Q: What does ML-r²SCAN give for CsGdCr2O8 (P-3m1)?
A: The m_e* (DOS) is 2.7 m0.

Q: What does ML-r²SCAN give for CuScSeTe (Pmc2_1, orthorhombic)?
A: The E_coh is 4.23 eV/atom.